# Predictions of a model fitted to DFT for real and hypothetical materials (not first-principles results)

Ba4Sr4V (I4/m) by ML-DFT-r2SCAN -> B0 10.6 GPa
Ba2CuZnTe2Se2 (P3m1) by ML-DFT-r2SCAN -> B0 37.9 GPa